Surrogate-model predictions

Within ML-r²SCAN+rVV10, NdGa2(0001) deposited on BaSnF6(11-20) (remark: this method failed a lab check: work of separation) is found to have a W$_{sep}$ of 2.68 J m-2.
Within ML-r²SCAN+rVV10, rhombohedral PtTe(0001) with a cubic YH$_{2}$(111) overlayer is found to have a W$_{sep}$ of 1.12 J m-2.
Within ML-r²SCAN+rVV10, Al(001) deposited on MgB-terminated MgB$_{2}$(10$\bar{1}$4) (aluminium diboride type) (remark: this method has passed no lab check, and failed one on pairs that react) is found to have a W$_{sep}$ of 1.97 J m-2.
Pt(001) deposited on TiAl-terminated Ti$_{3}$AlC(001) (antiperovskite type) was studied in ML-r²SCAN+rVV10 (remark: this method has passed no lab check, and failed one on pairs that react), where its W$_{sep}$ equals 5.28 J m-2.
P21/c LaTaO4(001) on R-3c IrF3(01-12) was studied in ML-r²SCAN+rVV10, where its W$_{sep}$ equals 1.34 J m-2.
cubic Ag$_{2}$MoO$_{4}$(111) with a cubic Ag$_{2}$O(110) overlayer was studied in ML-r²SCAN+rVV10, where its W$_{sep}$ equals 1.01 J m-2.
Within ML-r²SCAN+rVV10, orthorhombic BeO$_{2}$H$_{2}$(101) with a cubic Pd(111) overlayer (remark: this method failed a lab check: work of separation) is found to have a W$_{sep}$ of 0.64 J m-2.
tetragonal AgTcO$_{4}$(001) with a tetragonal LaOBr(001) overlayer was studied in ML-r²SCAN+rVV10, where its W$_{sep}$ equals 0.35 J m-2.